Values estimated by a neural network (not calculations).

crystal & symmetry & theory & effective mass of holes [m_e] \\
\hline
Al1 Fe1 H1 K1 O9 P2 & P2_1/c & ML-r2SCAN+U & 8.8 \\
Ag2 Na1 Nb3 O18 W3 & P2_1 & ML-r2SCAN & 7.3 \\